These calculated values have been blurred a little, so none is exact.

Estimated segregation energy per defect for the C-doped W Σ3(112) grain boundary (interstitial site 1, 2-fold supercell) (approximate LDA (VASP, on a learned potential's structure)): about -1.67 eV.
Next is a Σ11(113) grain boundary in Mo with C in hole 1 and S in hole 3 and its roomy atom taken out, where approximate r²SCAN (Ansatz, on a learned potential's structure, coarse mesh) puts the segregation energy per defect at about -1.29 eV.
Result for the Cu Σ5(100) twist GB containing two vacancies (one at the expanded site, one at the compressed site), approximate r²SCAN (VASP, on a learned potential's structure, coarse mesh) level, segregation energy per defect: about -0.26 eV.
Next is a Ru (10-13) grain boundary with C at interstitial sites 1 and 3 and O at interstitial site 2, where approximate LDA (VASP, on a learned potential's structure, mesh ang: 32) puts the segregation energy per defect at about -1.10 eV.
We report the approximate r²SCAN segregation energy per defect for the Ru (10-11) grain boundary with P at interstitial site 1 as -0.78 eV.
Our approximate r²SCAN (Ansatz, relaxing) estimate of the segregation energy per defect for a (10-11) grain boundary in Ru with interstitial C at site 3 and substitutional C at the tight site is about -0.7 eV.
Note that the approximate r²SCAN (Ansatz, on a learned potential's structure, coarse mesh) segregation energy per defect for model 2 of the Σ5(310) boundary in copper doped with carbon at interstitial position 2 is -0.27 eV.
For a Σ3(112) grain boundary in W with substitutional Si at the tight site (2-fold supercell), the approximate r²SCAN segregation energy per defect is -0.59 eV.
For reference, the approximate r²SCAN segregation energy per defect for a Σ13(134) grain boundary in Mo with its tight atom taken out, in a 2-fold cell is 0.11 eV.
Note on the Mo Σ13(320) GB with the atoms at its large-volume site and its small-volume site removed: segregation energy per defect with approximate r²SCAN (VASP, on a learned potential's structure, cutoff ev: 450, mesh ang: 32, semicore: True) is about -2.0 eV.
The approximate r²SCAN (Ansatz, relaxing) value of the segregation energy per defect for a Mo Σ3(112) grain boundary with a vacancy at the loose site (2-fold supercell) is -0.6 eV.
For a (10-12) grain boundary in Ru with C in hole 2, the approximate r²SCAN (Ansatz, on a learned potential's structure, mesh ang: 32) segregation energy per defect is -0.53 eV.
At the approximate r²SCAN level, the segregation energy per defect for a Σ5(210) grain boundary in molybdenum with carbon replacing the host atom at the small-volume site is -2.72 eV.
The entry for a Σ3(112) grain boundary in Cu with S for its tight atom, in a 2-fold cell records the approximate r²SCAN (Ansatz, on a learned potential's structure, coarse mesh) segregation energy per defect as -0.87 eV.
Approximate LDA (VASP, on a learned potential's structure, mesh ang: 32) predicts the segregation energy per defect for the P-doped Rh Σ27(115) grain boundary (interstitial site 1) to be -1.62 eV.
Checked the approximate r²SCAN (Ansatz, on a learned potential's structure, mesh ang: 24) segregation energy per defect for a Σ9(114) boundary in tungsten with its spacious atomic site left vacant and got -3.35 eV.
